Compound	Space group	Functional	Shear modulus [GPa]
CoY4Se2S	P1	ML-DFT-r2SCAN	42.8
NpY2K2Se6	C2/m	ML-r2SCAN+D4	18.3
Zn2NiRh	P4/mmm	ML-DFT-r2SCAN	80
Sn3Zn6Ba2	P-62m	ML-DFT-r2SCAN	26.8
Al2Ga2Cu2AsPd	Immm	ML-DFT-r2SCAN	36.1
GaAu3Pd12	P4/mmm	ML-DFT-r2SCAN	41.8
double perovskite MnNiNd2O6	-	ML-r2SCAN+U	86
Ni2MgTeO6	R3	ML-r2SCAN+U	87
Al2RhCa3Y3	Cm	ML-DFT-r2SCAN	20.3
Pa4Ga4Li	I4/m	ML-DFT-r2SCAN	44.1
SnZn3Pt2Ca2	Cm	ML-DFT-r2SCAN	30.0
Y3IrGa3Sn2	P-62m	ML-DFT-r2SCAN	49
In2MgBa3	P4/mmm	ML-DFT-r2SCAN	13.0
Al2ZnGeSe6	P1	ML-DFT-r2SCAN	22.4
Zr3O3N2	Cmc21	ML-DFT-r2SCAN	71
SiNi5Ag2Sn8Te12	Fmmm	ML-r2SCAN+rVV10	30.4